Surrogate-model predictions

formula; theory; interface separation energy [J/m^2]
C2/m Nb6C5(11-1) deposited on Fm-3m copper(110); ML-predicted r²SCAN+rVV10; 3.4